Formula  Symmetry  System  Method  Remark  Result
NbMnCa₂O₆  No. 11  -  ML-r2SCAN  -  enthalpy of formation -3.0 eV/atom
Mn3F10  Cmmm  -  ML-r2SCAN+U  -  predicted band-gap energy 0.0 eV
In₂GeS₄  No. 62  S vacancy (VS)  ML-r2SCAN with HSE06 band edges  further charges may be stable  transition level ε(+/0) measured from the VBM 0.8 eV
Y₃ONS₂  No. 12  O-site Cl (ClO), in the growth regime where the defect forms most readily  ML-r2SCAN with HSE06 band edges  further charges may be stable  defect formation enthalpy with the Fermi energy at midgap 0.1 eV
AgGa₄P₃Se₉  No. 11  -  ML-r2SCAN+rVV10  without LO-TO splitting  highest-frequency Γ mode without LO–TO splitting 443 cm⁻¹
amorphous Ta₀.₇Y₀.₃O₂.₂/InAlAs₂  -  -  ML-r2SCAN with hybrid band edges  a learned potential made the glass; this method failed a lab check  ΔEc (Ta₀.₇Y₀.₃O₂.₂ relative to InAlAs₂) 1.2 eV
a-(Ta₂O₅)₀.₃₇₉(Nb₂O₅)₀.₂₃₄(HfO₂)₀.₂₂₆(GeO₂)₀.₁₆₁  -  -  ML-r2SCAN+rVV10  a learned potential made the glass  ΔEf -2.9 eV/atom
a-B₂O₃–Y₂O₃ (70 mol% B₂O₃, 30 mol% Y₂O₃)  -  -  ML-r2SCAN+rVV10  a learned potential made the glass  density 3.3 g/cm3
BiInRh  No. 69  -  ML-r2SCAN  -  predicted band-gap energy 0.0 eV
Bi₂La₅P₃O₁₅  No. 14  at 300 kelvin  ML-r2SCAN  -  monoisotopic lattice thermal conductivity 1.2 W/m-K
GaCs₂H₃P₄O₁₄  No. 14  -  ML-r2SCAN  -  effective mass of electrons 0.5 m_0
PuAg₂BaS₄ (100)  No. 23  -  ML-RPBE  -  RPBE ΔE_ads(*C) 4.3 eV
Fr3Sc2Sb3S9  P-6m2  (20-21) surface  ML-r2SCAN+rVV10  -  ionization energy 4.3 eV
Ni₃Tc₄Ru (112̄)  No. 12  -  ML-r2SCAN  -  workfunction 5.0 eV
TlVO₉S₂  No. 19  O-site F (F_O)  ML-r2SCAN with HSE06 band edges  further charges may be stable  transition level ε(+/0) measured from the VBM 1.7 eV
Pt₃FeHf₂As₄  No. 115  -  ML-r2SCAN  -  plasma frequency ωp 2.4 eV
Ru₄Zr₅Mg  No. 123  neutral Ru vacancy (VRu), Ru-rich chemical potentials  ML-r2SCAN  -  ΔEf 2.3 eV
GaFeZn₄O₇  No. 194  migration of the Zn interstitial, ion charge: 2, path: the easiest  ML-r2SCAN on a learned potential's paths  -  migration energy 0.6 eV
WSi₂(110) contact to 1L WS₂  -  -  ML-r2SCAN+rVV10 with HSE06 band edges  this method failed a lab check  Ec − EF at the interface 0.5 eV
Ru₂YSb₂  No. 139  interchange of one Y atom and one Ru atom, charge: 0  ML-r2SCAN  -  formation energy of a pair of neighbouring anti-site defects 3.6 eV
Li4Zn3S5  I-4m2  P on S's site  an ML model of the study of a defect (r2SCAN, against HSE06's band edges)  further charges may be stable  ΔHf of the defect at EF = E_VBM + Eg/2 in its most favorable growth limit 0.8 eV
BeNiTe₃Pd₃Pt₅  No. 11  -  ML-HSE06  -  predicted band-gap energy 0.0 eV
half-Heusler LiAlSi(110) with a tetragonal Ta₅Si₃(110) overlayer  -  -  ML-r2SCAN+rVV10  this method failed a lab check  work of separation 2.9 J/m^2
a-Si₂₃As₄₆Se₁₅S₁₆ (at.%)  -  -  ML-r2SCAN+D3  a learned potential made the glass  formation energy E_f -0.1 eV/atom